# Learned estimates of DFT results for known or invented materials (not calculations)

Calculations on a (021) slab of V2CrNa3Se6 (space group No. 12) (from the bulk band edges) with ML-r2SCAN+rVV10 yield an ionization potential of 4.56 eV.
Calculations on the (201) surface of Mg2GeS4 (space group C2/m) (from the bulk band edges) with ML-HSE06 hybrid DFT yield an ionization potential of 6.62 eV.
With ML-HSE06 hybrid DFT, we obtain for a (01-12) slab of RbSbF6 (space group No. 148) (from the bulk band edges) an ionization potential of 11.35 eV.
Calculations on the (110) surface of CuFeCrO4 (space group P4122) (from the bulk band edges) with ML-r2SCAN+U yield an ionization potential of 5.25 eV.